Q: What does ML-r²SCAN with HSE06's shift give for amorphous Si20Se38S36Te6 (remark: a learned potential made the glass; this method failed a lab check)?
A: The estimated Tauc gap is 1.66 eV.

Task: estimate the ML-r²SCAN with HSE06's shift result for W–La–Hf–Si–O glass (17.9 at.% W, 6.2 at.% La, 2.8 at.% Hf, 1.4 at.% Si and 71.6 at.% O) (remark: a learned potential made the glass; this method failed a lab check).
Answer: estimated Tauc gap 4.33 eV

Q: What does ML-r²SCAN with HSE06's shift give for Hf–Lu–O glass (23 at.% Hf, 12.4 at.% Lu and 64.6 at.% O) (remark: a learned potential made the glass; this method failed a lab check)?
A: The estimated Tauc gap is 5.48 eV.

Q: What does ML-r²SCAN with HSE06's shift give for amorphous Hf56Ge31Ga13 oxide (remark: a learned potential made the glass; this method failed a lab check)?
A: The estimated Tauc gap is 5.08 eV.

Task: estimate the ML-r²SCAN with HSE06's shift result for amorphous Mg73B17Y10 oxide (remark: a learned potential made the glass; this method failed a lab check).
Answer: estimated Tauc gap 5.02 eV

Q: What does ML-r²SCAN with HSE06's shift give for Si–Ti–O–N glass (31.5 at.% Si, 9.9 at.% Ti, 10 at.% O and 48.6 at.% N) (remark: a learned potential made the glass; this method failed a lab check)?
A: The estimated Tauc gap is 3.31 eV.

Task: estimate the ML-r²SCAN with HSE06's shift result for TeSe glass (atomic ratio Te:Se = 18:82) (remark: a learned potential made the glass; this method failed a lab check).
Answer: estimated Tauc gap 1.11 eV

Q: What does ML-r²SCAN with HSE06's shift give for Bi–Si–O glass (18.6 at.% Bi, 17.9 at.% Si and 63.6 at.% O) (remark: a learned potential made the glass; this method failed a lab check)?
A: The estimated Tauc gap is 4.04 eV.

Q: What does ML-r²SCAN with HSE06's shift give for Si–Al–Y–O glass (21.4 at.% Si, 7.1 at.% Al, 7.1 at.% Y and 64.3 at.% O) (remark: a learned potential made the glass; this method failed a lab check)?
A: The estimated Tauc gap is 6.57 eV.

Q: What does ML-r²SCAN with HSE06's shift give for Zn–Ba–O–N glass (49.9 at.% Zn, 4.9 at.% Ba, 25.7 at.% O and 19.4 at.% N) (remark: a learned potential made the glass; this method failed a lab check)?
A: The estimated Tauc gap is 1.93 eV.

Q: What does ML-r²SCAN with HSE06's shift give for Sn–In–Ga–Hf–O glass (19.3 at.% Sn, 11.1 at.% In, 2.9 at.% Ga, 2.5 at.% Hf and 64.3 at.% O) (remark: a learned potential made the glass; this method failed a lab check)?
A: The estimated Tauc gap is 2.42 eV.

Q: What does ML-r²SCAN with HSE06's shift give for amorphous Ta62Ni32Ga6 oxide (remark: a learned potential made the glass; this method failed a lab check)?
A: The estimated Tauc gap is 4.60 eV.